1. CsUO2(NO3)3 [R-3c]: ML-GW (G0W0@r2SCAN) estimated bandgap 6.74 eV